Properties predicted by machine learning for known or invented materials (not simulated directly):

compound; functional; remark; modulus of elasticity [GPa]
melt-quenched amorphous SiO₂-ZrO₂-Y₂O₃ (29.4 mol% ZrO₂ and 13 mol% Y₂O₃, balance SiO₂); ML-r²SCAN+rVV10; a learned potential made the glass; 91
melt-quenched amorphous Hf₀.₅₃Al₀.₃₄Sr₀.₁₃OxNy (N/(N+O) = 0.12); ML-r²SCAN+rVV10; a learned potential made the glass; 131
melt-quenched amorphous GeO₂/B₂O₃-doped SrO (16.1 mol% GeO₂ and 7.5 mol% B₂O₃); ML-r²SCAN+rVV10; a learned potential made the glass; 55
amorphous Ge47Sr41Al12 oxide; ML-r²SCAN+rVV10; a learned potential made the glass; 64
melt-quenched amorphous Si₇₆H₁₁N₉Nb₄ (density 2.796 g/cm³); ML-r²SCAN+rVV10; a learned potential made the glass; 154
melt-quenched amorphous Si₀.₆₆Al₀.₃₄OxNy (N/(N+O) = 0.58); ML-r²SCAN+rVV10; a learned potential made the glass; 189
a-Fe₇₇P₁₉Si₄; ML-DFT-r2SCAN; "a learned potential made the glass; the modulus is about 15% above a fully relaxed glass's"; 151
amorphous Ge32Sb17In23S28; ML-r²SCAN+rVV10; a learned potential made the glass; 46
amorphous Nb83Hf17 oxide; ML-r²SCAN+rVV10; a learned potential made the glass; 74
amorphous Ge50Si7Se43; ML-r²SCAN+rVV10; a learned potential made the glass; 38
melt-quenched amorphous Se₃₇As₂₈Ge₂₇S₈; ML-r²SCAN+rVV10; a learned potential made the glass; 23
melt-quenched amorphous Te₆₁As₂₀La₁₁Ga₈; ML-r²SCAN+rVV10; a learned potential made the glass; 23
melt-quenched amorphous Sr₀.₇₇Hf₀.₂₃OxNy (N/(N+O) = 0.5); ML-r²SCAN+rVV10; a learned potential made the glass; 56
amorphous As28Sn72; ML-r²SCAN+rVV10; a learned potential made the glass; 43
amorphous La52Hf48 oxynitride with 15% N; ML-r²SCAN+rVV10; a learned potential made the glass; 101
melt-quenched amorphous N₀.₆₇H₀.₃₃ (density 2.291 g/cm³); ML-r²SCAN+rVV10; a learned potential made the glass; 170
melt-quenched amorphous La₂O₃-SiO₂-HfO₂ (20.5 mol% SiO₂ and 8.5 mol% HfO₂, balance La₂O₃); ML-r²SCAN+rVV10; a learned potential made the glass; 81
amorphous Co87Ta9C4; ML-DFT-r2SCAN; "a learned potential made the glass; the modulus is about 15% above a fully relaxed glass's"; 163
melt-quenched amorphous Ta₂O₅-Nb₂O₅-Bi₂O₃ (35 mol% Nb₂O₅ and 21 mol% Bi₂O₃, balance Ta₂O₅); ML-r²SCAN+rVV10; a learned potential made the glass; 71
melt-quenched amorphous P₂O₅/B₂O₃-doped Bi₂O₃ (15 mol% P₂O₅ and 8 mol% B₂O₃); ML-r²SCAN+rVV10; a learned potential made the glass; 45
amorphous Co97B3 at 3.193 g/cm³; ML-r²SCAN+rVV10; a learned potential made the glass; 299
a-Co₇₂P₂₀Si₈; ML-DFT-r2SCAN; "a learned potential made the glass; the modulus is about 15% above a fully relaxed glass's"; 175
amorphous Ge21As16Se63; ML-r²SCAN+rVV10; a learned potential made the glass; 15
melt-quenched amorphous Lu₂O₃-doped ZrO₂ (2 mol% Lu₂O₃); ML-r²SCAN+rVV10; a learned potential made the glass; 140
melt-quenched amorphous Si₅₈Te₃₀In₈Ta₄; ML-r²SCAN+rVV10; a learned potential made the glass; 50
amorphous Sn14S58Sc28; ML-r²SCAN+rVV10; a learned potential made the glass; 50
melt-quenched amorphous TeO₂-BaO (41 mol% BaO, balance TeO₂); ML-r²SCAN+rVV10; a learned potential made the glass; 32
melt-quenched amorphous SiO₂-Al₂O₃-Y₂O₃ (15.5 mol% Al₂O₃ and 13.5 mol% Y₂O₃, balance SiO₂); ML-r²SCAN+rVV10; a learned potential made the glass; 87
amorphous B56Hf44 oxynitride with 50% N; ML-r²SCAN+rVV10; a learned potential made the glass; 123
melt-quenched amorphous C₀.₆₃H₀.₃₇ (density 1.716 g/cm³); ML-r²SCAN+rVV10; a learned potential made the glass; 99
melt-quenched amorphous Al₂O₃-doped HfO₂ (24.2 mol% Al₂O₃); ML-r²SCAN+rVV10; a learned potential made the glass; 156
melt-quenched amorphous La₅₀Sn₂₆Se₂₄; ML-r²SCAN+rVV10; a learned potential made the glass; 49